the Cu(P) alloy at 550 K was studied in ML-DFT (r2SCAN), where its GB segregation free energy equals -0.87 eV.
Hg in Ru at 500 K was studied in ML-DFT (r2SCAN), where its GB segregation free energy equals -0.91 eV.
Within ML-DFT (r2SCAN), the Co(Ba) alloy at 900 K is found to have a GB segregation free energy of -2.18 eV.
Within ML-DFT (r2SCAN), B in Al at 500 K is found to have a GB segregation free energy of -0.84 eV.
Within ML-DFT (r2SCAN), the Cu(Cd) alloy at 450 K is found to have a GB segregation free energy of -0.52 eV.
the W(Ga) alloy at 550 K was studied in ML-DFT (r2SCAN), where its GB segregation free energy equals -1.01 eV.
In in Ta at 550 K was studied in ML-DFT (r2SCAN), where its GB segregation free energy equals -0.36 eV.
the Cu(Ge) alloy at 450 K was studied in ML-DFT (r2SCAN), where its GB segregation free energy equals -0.40 eV.
Within ML-DFT (r2SCAN), Pd in Ti at 900 K is found to have a GB segregation free energy of -0.32 eV.
the Al(Ta) alloy at 800 K was studied in ML-DFT (r2SCAN), where its GB segregation free energy equals -0.31 eV.
the Au(K) alloy at 700 K was studied in ML-DFT (r2SCAN), where its GB segregation free energy equals -0.94 eV.
the Ru(Sn) alloy at 400 K was studied in ML-DFT (r2SCAN), where its GB segregation free energy equals -0.71 eV.
the Cu(Ga) alloy at 700 K was studied in ML-DFT (r2SCAN), where its GB segregation free energy equals -0.22 eV.
Within ML-DFT (r2SCAN), Cr in Ni at 400 K is found to have a GB segregation free energy of -0.20 eV.
the Co(Bi) alloy at 650 K was studied in ML-DFT (r2SCAN), where its GB segregation free energy equals -1.06 eV.
B in Co at 600 K was studied in ML-DFT (r2SCAN), where its GB segregation free energy equals -1.46 eV.